Machine-learning estimates, not calculations

Compound; Symmetry; Case; Theory; Result
alpha-Al2O3; R-3c; Zn on Al's site next to interstitial Ni; ML-DFT-HSE06; binding energy for Zn_{Al}× + Niᵢ••• → (Zn_{Al}–Niᵢ)••• (energy released on pairing) 0.8 eV
HfO2; Pca21; Lu on Hf's site next to interstitial O; estimated DFT-HSE06; binding energy for Lu_{Hf}× + Oᵢ•• → (Lu_{Hf}–Oᵢ)•• (energy released on pairing) 0.67 eV